ML-r²SCAN gives Mg3Hf/a-HfSiO4 (remark: a learned potential made the glass; this method failed a lab check) a metal gate effective work function of 3.7 eV. ML-r²SCAN predicts that Ir3W on amorphous HfSiO4 (remark: a learned potential made the glass; this method failed a lab check) has a metal gate effective work function of 4.9 eV. ML-r²SCAN gives Be3Ir/a-ZrO2 (remark: a learned potential made the glass; this method failed a lab check) a metal gate effective work function of 3.8 eV. ML-r²SCAN predicts that Sr3Fe/a-Al2O3 (remark: a learned potential made the glass; this method failed a lab check) has a metal gate effective work function of 3.3 eV. ML-r²SCAN predicts that Y3Mo on amorphous HfSiO4 (remark: a learned potential made the glass; this method failed a lab check) has a metal gate effective work function of 3.7 eV. ML-r²SCAN predicts that Pb3Pt on amorphous HfO2 (remark: a learned potential made the glass; this method failed a lab check) has a metal gate effective work function of 4.1 eV. ML-r²SCAN predicts that Al3Co/a-HfSiO4, with 7 interfacial O atoms per nm² (remark: a learned potential made the glass; this method failed a lab check) has a metal gate effective work function of 3.9 eV. ML-r²SCAN predicts that PbV/a-HfO2 (remark: a learned potential made the glass; this method failed a lab check) has a metal gate effective work function of 4.1 eV. ML-r²SCAN gives crystalline Pd3Zr/a-Al2O3 (remark: a learned potential made the glass; this method failed a lab check) a metal gate effective work function of 4.3 eV. ML-r²SCAN predicts that crystalline Ir3Ta/a-HfSiO4 (remark: a learned potential made the glass; this method failed a lab check) has a metal gate effective work function of 4.9 eV. ML-r²SCAN predicts that crystalline Lu/a-Al2O3 (remark: a learned potential made the glass; this method failed a lab check) has a metal gate effective work function of 3.3 eV. ML-r²SCAN predicts that largely disordered Sc3Ni/a-SiO2 (remark: a learned potential made the glass; this method failed a lab check) has a metal gate effective work function of 3.3 eV. ML-r²SCAN gives HfSc/a-ZrO2 (remark: a learned potential made the glass; this method failed a lab check) a metal gate effective work function of 3.6 eV. ML-r²SCAN gives crystalline MoTaC2/a-SiO2 (remark: a learned potential made the glass; this method failed a lab check) a metal gate effective work function of 4.1 eV. ML-r²SCAN predicts that MoHf/a-SiO2 (remark: a learned potential made the glass; this method failed a lab check) has a metal gate effective work function of 3.8 eV. ML-r²SCAN predicts that CoTl/a-SiO2 (remark: a learned potential made the glass; this method failed a lab check) has a metal gate effective work function of 3.8 eV.